MgAl2In6Sn3Te16 (No. 82), T/K = 300
functional: ML-r2SCAN+rVV10
lattice thermal conductivity κ_pure of isotopically pure material: 0.59 W/m·K

FeRhO3 (R-3), at 300 K
functional: ML-r2SCAN+U
lattice thermal conductivity κ_pure of isotopically pure material: 17.4 W/m·K

Sc7Al7Cr16GaBO48 (No. 1), T/K = 300
functional: ML-r2SCAN+U
lattice thermal conductivity κ_pure of isotopically pure material: 15.0 W/m·K

YSb3Au2Se12 (No. 5)
functional: ML-r2SCAN+rVV10
isotopically pure average lattice thermal conductivity at 300 K (r2SCAN, BTE): 0.93 W/m·K

ScTbS3 (No. 62), temperature: 300
functional: ML-r2SCAN+rVV10
isotopically pure average lattice thermal conductivity at 300 K (r2SCAN, BTE): 2.10 W/m·K

La2YB3O9 (No. 15)
functional: ML-r2SCAN
isotopically pure average lattice thermal conductivity at 300 K (r2SCAN, BTE): 2.34 W/m·K

Al18Cd2InCuS25 (No. 121)
functional: ML-r2SCAN+rVV10
isotopically pure average lattice thermal conductivity at 300 K (r2SCAN, BTE): 3.03 W/m·K

LaSn6Re3IrS6 (No. 148)
functional: ML-r2SCAN
isotopically pure average lattice thermal conductivity at 300 K (r2SCAN, BTE): 1.42 W/m·K

Lu2O2Te (No. 58), temperature: 300
functional: ML-r2SCAN
isotopically pure average lattice thermal conductivity at 300 K (r2SCAN, BTE): 5.3 W/m·K

Sr3AsN (No. 162)
functional: ML-r2SCAN+rVV10
isotopically pure average lattice thermal conductivity at 300 K (r2SCAN, BTE): 1.95 W/m·K

BaSrTe2 (P21/c), at 300 K
functional: ML-r2SCAN+rVV10
lattice thermal conductivity κ_pure of isotopically pure material: 2.28 W/m·K

ZnGaPO (No. 150)
functional: ML-r2SCAN
isotopically pure average lattice thermal conductivity at 300 K (r2SCAN, BTE): 8.6 W/m·K

Cs2La2Si2At6Pd (No. 160)
functional: ML-r2SCAN
isotopically pure average lattice thermal conductivity at 300 K (r2SCAN, BTE): 0.45 W/m·K

Cu4MnZnSn2S8 (P-42m)
functional: ML-r2SCAN+rVV10
isotopically pure average lattice thermal conductivity at 300 K (r2SCAN, BTE): 8.5 W/m·K

Mg2MnNbS6 (No. 1), T/K = 300
functional: ML-r2SCAN+U
lattice thermal conductivity κ_pure of isotopically pure material: 2.67 W/m·K

SnSiC2 (No. 115), temperature: 300
functional: ML-r2SCAN+rVV10
isotopically pure average lattice thermal conductivity at 300 K (r2SCAN, BTE): 162 W/m·K

ZnGeS2 (P21/c), temperature: 300
functional: ML-r2SCAN+rVV10
isotopically pure average lattice thermal conductivity at 300 K (r2SCAN, BTE): 5.5 W/m·K

TaVO5 (No. 14), T/K = 300
functional: ML-r2SCAN
lattice thermal conductivity κ_pure of isotopically pure material: 2.96 W/m·K

lanthanum yttrium sulfide (No. 62)
functional: ML-r2SCAN+rVV10
isotopically pure average lattice thermal conductivity at 300 K (r2SCAN, BTE): 2.03 W/m·K

ZnMnO2 (No. 122), T/K = 300
functional: ML-r2SCAN+U
lattice thermal conductivity κ_pure of isotopically pure material: 25.5 W/m·K

CuSbPO6 (No. 163)
functional: ML-r2SCAN
isotopically pure average lattice thermal conductivity at 300 K (r2SCAN, BTE): 6.0 W/m·K

Mg2BeF6 (Pnma), at 300 K
functional: ML-r2SCAN+U
lattice thermal conductivity κ_pure of isotopically pure material: 7.4 W/m·K

SnAs2RuSe3O (No. 14), T/K = 300
functional: ML-r2SCAN
lattice thermal conductivity κ_pure of isotopically pure material: 1.89 W/m·K

Se10S20I21 (No. 155), T/K = 300
functional: ML-r2SCAN
lattice thermal conductivity κ_pure of isotopically pure material: 0.291 W/m·K